Estimated by a model fitted to DFT

Q: What does ML-estimated r2SCAN+rVV10 give for a film of Nb2O5(001) [C2/c] on MnTe(10-12) [P6_3/mmc]?
A: The separation work is 0.6 J/m2.

Q: What does ML-estimated r2SCAN+rVV10 give for V2O5(001) (shcherbinaite type) covered by Cd(0001) (remark: this method failed a lab check: a work of adhesion's change between two substrates)?
A: The ideal work of separation (W_sep) is 0.6 J/m2.

Task: estimate the ML-estimated r2SCAN+rVV10 result for a film of Fe(110) [Im-3m] on TiAl3(001) [I4/mmm].
Answer: separation work 4.4 J/m2

Task: estimate the ML-estimated r2SCAN+rVV10 result for I4/mcm CoSn2(101) on P63/mmc MoS2(0001) (remark: this method failed a lab check: work of separation).
Answer: separation work 0.4 J/m2

Task: estimate the ML-estimated r2SCAN+rVV10 result for a film of Sr4As2O(101) [I4/mmm] on CdTe(100) [F-43m].
Answer: separation work 0.9 J/m2

Q: What does ML-estimated r2SCAN+rVV10 give for Pm-3m Ti3InN(100) on Fm-3m KF(100) (remark: this method failed a lab check: work of separation)?
A: The separation work is 0.4 J/m2.

Task: estimate the ML-estimated r2SCAN+rVV10 result for Fd-3m LaPt2(110) on Fd-3m NdMg2(110).
Answer: separation work 2.7 J/m2

Q: What does ML-estimated r2SCAN+rVV10 give for I4/mcm Ni2B(101) on P-1 Mg2V2O7(001) (remark: this method failed a lab check: work of separation)?
A: The separation work is 1.2 J/m2.

Q: What does ML-estimated r2SCAN+rVV10 give for a film of FePt(001) [P4/mmm] on Pb2ZrTiO6(110) [I4mm] [perovskite (100)] (remark: this method failed a lab check: work of separation)?
A: The separation work is 1.7 J/m2.

Q: What does ML-estimated r2SCAN+rVV10 give for C2/c Li3TaO4(001) on I-42d AgAlSe2(101)?
A: The separation work is 0.9 J/m2.

Q: What does ML-estimated r2SCAN+rVV10 give for Fm-3m ThN(110) on P63mc ZnO(11-20) (remark: this method failed a lab check: work of separation)?
A: The separation work is 2.7 J/m2.

Q: What does ML-estimated r2SCAN+rVV10 give for a film of TiB(101) [Pnma] on TeO2(100) [P4_12_12] (remark: this method failed a lab check: work of separation)?
A: The separation work is 6.1 J/m2.